Values estimated by a neural network for possibly hypothetical materials (not first-principles results):

With ML-r2SCAN+rVV10, we obtain for Fm3̄m LiH(100) on P4mm BaTiO₃(110) (remark: this method failed a lab check) a separation work of 0.8 J/m^2.

With ML-r2SCAN+rVV10, we obtain for I4₁/a SrMoO₄(001) on Fm3̄m SrS(100) (remark: this method failed a lab check) a separation work of 0.6 J/m^2.